These calculated values have been blurred a little, so none is exact

monoclinic HfO2, Si substituting for Hf next to interstitial N
functional: approximate HSE06
remark: N_i can rearrange into a lower defect
Fermi-level-dependent binding energy at mid-gap: 1.53 eV

β-SiC, nearest-neighbor pair of a V_Si vacancy and a B atom occupying a Si site
functional: approximate HSE06
remark: B_Si–v_Si(0) can rearrange into a lower defect; B_Si–v_Si can rearrange into a lower defect; v_Si can rearrange into a lower defect
binding energy (positive if they attract) (B_Si(0) + v_Si(0) → B_Si–v_Si(0)): 0.73 eV